Estimates for ideal, clean interfaces

Calculations on Cmcm Hf3AlN(001) on P63mc MoN(11-20) with ML-predicted r²SCAN+rVV10 yield a work of separation W_sep of 4.1 J m-2.

With ML-predicted r²SCAN+rVV10, we obtain for I4/mmm ZrAl3(001) on P4/mmm TiAlN2(001) [rock salt (100)] a work of separation W_sep of 3.2 J m-2.

With ML-predicted r²SCAN+rVV10, we obtain for Y2Ti2O7(110) on a VFeSb(110) substrate a work of separation W_sep of 1.3 J m-2.

With ML-predicted r²SCAN+rVV10, we obtain for P63/mmc Os(0001) on P6/mmm TaB2(10-11) a work of separation W_sep of 4.2 J m-2.

With ML-predicted r²SCAN+rVV10, we obtain for Nb2B3(111) on a TaRu(110) substrate a work of separation W_sep of 4.3 J m-2.

Calculations on ThSiO4(110) on a LaP(100) substrate with ML-predicted r²SCAN+rVV10 yield a work of separation W_sep of 0.8 J m-2.

With ML-predicted r²SCAN+rVV10, we obtain for Cu2GeSe3(010) on a HfGeTe4(010) substrate a work of separation W_sep of 0.3 J m-2.

Calculations on Hf(0001) on NiSi(210) (MnP structure) with ML-predicted r²SCAN+rVV10 (remark: this method has passed no lab check, and failed one on pairs that react) yield a work of separation W_sep of 3.8 J m-2.

With ML-predicted r²SCAN+rVV10, we obtain for the Hf(0001)–α-cristobalite-type SiO2(001) interface (remark: this method failed a lab check: a work of adhesion's change between two substrates) a work of separation W_sep of 3.1 J m-2.

Calculations on Co2MnAl(111) on a BaMg2Sb2(0001) substrate with ML-predicted r²SCAN+rVV10 (remark: this method failed a lab check: work of separation) yield a work of separation W_sep of 2.1 J m-2.

Calculations on Pm-3m TmTl(100) on Cmc21 BaZnF4(110) with ML-predicted r²SCAN+rVV10 (remark: this method failed a lab check: work of separation) yield a work of separation W_sep of 2.6 J m-2.

Calculations on CoAl(110) on a MoN(10-10) substrate with ML-predicted r²SCAN+rVV10 yield a work of separation W_sep of 3.3 J m-2.

Calculations on P63/mmc Hf(0001) on P63/mmc Ta4AlC3(0001) with ML-predicted r²SCAN+rVV10 yield a work of separation W_sep of 5.1 J m-2.

Calculations on NiS(11-20) on a K2SnCl6(110) substrate with ML-predicted r²SCAN+rVV10 (remark: this method failed a lab check: work of separation) yield a work of separation W_sep of 0.2 J m-2.

With ML-predicted r²SCAN+rVV10, we obtain for I41/amd Mo2N(101) on R-3m KPrS2(10-14) (remark: this method failed a lab check: work of separation) a work of separation W_sep of 1.8 J m-2.

Calculations on P63/mmc Ru2B3(10-10) on Fm-3m LaS(100) with ML-predicted r²SCAN+rVV10 yield a work of separation W_sep of 2.3 J m-2.

Calculations on orthorhombic CsPbBr3(010) on a Rb2Se(110) substrate with ML-predicted r²SCAN+rVV10 yield a work of separation W_sep of 0.7 J m-2.

With ML-predicted r²SCAN+rVV10, we obtain for Cd(0001) on a PdCu3(111) substrate a work of separation W_sep of 2.3 J m-2.

Calculations on ZrTe(11-20) on a Ru7B3(0001) substrate with ML-predicted r²SCAN+rVV10 yield a work of separation W_sep of 3.7 J m-2.

Calculations on YPd3(110) on a BaSrTi2O6(100) [perovskite (110)] substrate with ML-predicted r²SCAN+rVV10 (remark: this method failed a lab check: work of separation) yield a work of separation W_sep of 2 J m-2.

With ML-predicted r²SCAN+rVV10, we obtain for the Ca(001)–BaF2(110) interface (remark: this method failed a lab check: a work of adhesion's change between two substrates) a work of separation W_sep of 0.6 J m-2.

With ML-predicted r²SCAN+rVV10, we obtain for TaN(11-20) [P-62m] on a Sn(110) substrate a work of separation W_sep of 1.2 J m-2.

With ML-predicted r²SCAN+rVV10, we obtain for VTc(110) on a TiN(100) substrate a work of separation W_sep of 2.6 J m-2.

With ML-predicted r²SCAN+rVV10, we obtain for Fm-3m ThO2(111) on F-43m AlP(111)A a work of separation W_sep of 1.6 J m-2.